Calculated results with some random noise added

compound; symmetry; case; functional; remark; result
monoclinic HfO2; -; Lu in place of one Hf atom paired with the O vacancy; approximate HSE06; at or just beyond a band edge in HSE06; energy of the -2/-3 transition above the valence band top 5.82 eV
hafnon, HfSiO4; -; B on Si's site next to Ti on Hf's site; approximate HSE06; -; thermodynamic charge transition level (0/-1) from the valence band 1.4 eV
wurtzite AlN; P63mc; Al vacancy; approximate HSE06; v_Al can rearrange into a lower defect; ε(+1/0) referenced to the valence band edge 1.08 eV
diamond cubic Si; -; Sn substituting for Si next to substitutional Zn on the Si sublattice; approximate HSE06; at or just beyond a band edge in HSE06; position of the +1/0 level above the VBM 0.33 eV
α-quartz SiO2; -; Sn_Si-F_i pair; approximate HSE06; Sn_Si–F_i can rearrange into a lower defect; (0/-1) level measured from the valence band maximum 1.48 eV
anatase TiO2; -; F_O-Y_Ti complex; approximate HSE06; -; energy of the +1/0 transition above the valence band top 1.24 eV
zinc-blende GaSb; -; Sb monovacancy and a vacant Ga site on neighbouring sites; approximate HSE06; -; location of ε(0/-2) above the valence band edge 0.23 eV
h-BN; P63/mmc; complex of C replacing a B atom and a B vacancy; approximate HSE06; -; thermodynamic charge transition level (-1/-2) from the valence band 4.31 eV
CuAu-I ordered InGaAs2; -; missing indium atom beside a silicon atom occupying a gallium site, an ordered alloy; approximate HSE06; "Si_Ga–v_In(-1) can rearrange into a lower defect; Si_Ga–v_In can rearrange into a lower defect"; ε(0/-1) referenced to the valence band edge 0.24 eV
α-Al2O3; R-3c; 1NN complex of a single Si atom replacing Al with substitutional C on the O site; approximate HSE06; -; 0/-1 thermodynamic level (from VBM) 4.66 eV
beta-Ga2O3; C2/m; Si on Ga's site next to interstitial H; approximate HSE06; -; +2/0 ionization level above the VBM 4.28 eV
zinc-blende GaAs; -; arsenic replacing a gallium atom paired with arsenic in place of one gallium atom; approximate HSE06; -; E(+3/+2) − E_VBM 0.2 eV
monoclinic ZrO2; -; In on Zr's site; approximate HSE06; the host may rearrange around In_Zr(+1); thermodynamic +1/0 level above the valence band 0.41 eV
wurtzite GaN; -; interstitial N paired with Al on the Ga sublattice at nearest-neighbour distance; approximate HSE06; -; +2/+1 thermodynamic level (from VBM) -0.09 eV
beta-Si3N4; P63/m; N vacancy with Ti occupying one Si site as its nearest neighbour; approximate HSE06; -; transition level above valence band (-2/-3) 5.69 eV
HfZrO4; Pc; substitutional W on the Hf site adjacent to an extra O atom between lattice sites, an ordered alloy; approximate HSE06; "W_Hf–O_i(-5) may not be converged; some electrons of W_Hf–O_i(-5) may be the host's own; W_Hf–O_i(-6) may not be converged; some electrons of W_Hf–O_i(-6) may be the host's own"; transition level above valence band (-5/-6) 4.92 eV
diamond (C); -; nearest-neighbor pair of a C_i interstitial and germanium replacing a carbon atom; approximate HSE06; -; ε(0/-1) referenced to the valence band edge 3.23 eV
rock-salt MgO; -; V_Mg vacancy; approximate HSE06; -; energy of the +1/0 transition above the valence band top 0.28 eV
4H-SiC; -; Sc substituting for Si paired with a single Ga atom replacing Si at nearest-neighbour distance; approximate HSE06; -; 0/-1 thermodynamic level (from VBM) 0.06 eV
cubic Sc2O3; Ia-3; vacancy on the Sc sublattice immediately neighbouring Mg at a site normally held by Sc; approximate HSE06; "Mg_Sc–v_Sc(+1) can rearrange into a lower defect; the host may rearrange around Mg_Sc–v_Sc(+1)"; ε(+1/0) above the valence band maximum 0.98 eV
hexagonal La2O3; -; Hf on La's site next to interstitial H; approximate HSE06; -; location of ε(+2/0) above the valence band edge 3.54 eV
zircon (ZrSiO4); -; nearest-neighbor pair of a N_O substitution and substitutional Al on the Si sublattice; approximate HSE06; "Al_Si–N_O(+6) has rearranged away from the named sites; Al_Si–N_O(+6) may not be converged; Al_Si–N_O(+4) has rearranged away from the named sites"; +6/+4 ionization level above the VBM 0.57 eV
bixbyite In2O3; Ia-3; Zn_In substitution next to a F interstitial; approximate HSE06; Zn_In–F_i can rearrange into a lower defect; -1/-2 ionization level above the VBM 2.01 eV
molybdenite (MoS2); P63/mmc; complex of a C_S substitution and a molybdenum vacancy; approximate HSE06; "C_S–v_Mo(-2) can rearrange into a lower defect; C_S–v_Mo can rearrange into a lower defect"; thermodynamic charge transition level (-1/-2) from the valence band 0.84 eV